Machine-learning estimates, not calculations

θ-Al2O3 (space group C2/m), Sc on Al's site next to interstitial C by surrogate HSE06 (remark: shallow levels aren't counted) => 0/-1 level relative to the VBM 4.62 eV
baddeleyite-type HfO2, niobium atom occupying a hafnium site paired with a copper atom at an interstitial site by surrogate HSE06 => binding energy of the complex formed via Nb_Hf(-1) + Cu_i(-1) → Nb_Hf–Cu_i(-2) 0.2 eV
w-AlN, complex of substitutional Ba on the Al sublattice and Lu in place of one Al atom by ML-estimated HSE06 => binding energy associated with Ba_Al(+1) + Lu_Al(0) → Ba_Al–Lu_Al(+1) 0.22 eV
ZrO2, Te_O + V_O complex, q = 0, monoclinic by ML-estimated r2SCAN => migration barrier 3.03 eV
β-Ga2O3 (space group C2/m), Ti occupying one Ga site and Nb at a site normally held by Ga side by side by ML-HSE06 (remark: shallow levels aren't counted) => transition level above valence band (+3/+2) 2.48 eV
4H-SiC (space group P63mc), complex of F on the Si site and an extra, interstitial Li atom by ML-estimated HSE06 (remark: shallow levels aren't counted) => ε(+2/+1) referenced to the valence band edge 1.19 eV
silicon, diffusing Ag interstitials, q = 0 by ML-predicted HSE06 => activation energy for migration 0.41 eV